Surrogate-model predictions

estimated HSE06 run on MgO (Fm-3m), Li_Mg substitutional defect paired with a single Br atom replacing O at nearest-neighbour distance (remark: shallow levels aren't counted) finished: E(+3/+2) − E_VBM = 0.06 eV
ML-HSE06 run on baddeleyite (ZrO2), Sr_Zr-V_Zr pair (remark: shallow levels aren't counted) finished: transition level above valence band (-4/-6) = 2.79 eV
ML-estimated HSE06 run on bixbyite In2O3, Si_O substitution beside Ca on the In site (remark: shallow levels aren't counted) finished: transition level above valence band (+5/+3) = 1.92 eV
ML-HSE06 run on beta-Si3N4, Hf on Si's site next to Na on Si's site (remark: shallow levels aren't counted) finished: -2/-3 charge-state transition energy above the VBM = 2.59 eV
surrogate HSE06 run on HfSiO4 (I41/amd), complex of magnesium on the silicon site and substitutional zirconium on the hafnium sublattice (remark: shallow levels aren't counted) finished: transition level above valence band (+2/+1) = 0.11 eV
ML-predicted HSE06 run on diamond, N_C-Co_i complex (remark: shallow levels aren't counted) finished: position of the +2/+1 level above the VBM = 1.04 eV
surrogate HSE06 run on tetragonal GeO2, C replacing a Ge atom beside an Ag atom occupying a Ge site (remark: shallow levels aren't counted) finished: transition level above valence band (0/-1) = 1.03 eV
ML-HSE06 run on 2H-AlN, Na_Al-V_Al complex (remark: shallow levels aren't counted) finished: ε(-2/-3) referenced to the valence band edge = 2.96 eV
ML-estimated HSE06 run on alpha-Al2O3 (R-3c), one Zr atom in place of a host Al atom as a nearest neighbour of S substituting for O (remark: shallow levels aren't counted) finished: ε(+3/+1) referenced to the valence band edge = 1.31 eV